# Output of a DFT surrogate

Calculations on GdNi4As2 (space group P42/mnm) with ML-DFT-r2SCAN yield a phonon-limited resistivity at 300 K of 41.4 μΩ cm.
Calculations on Si0.73Al0.27O1.573N0.194 glass with an ML model of a learned potential yield a density of 2.43 g/cm³.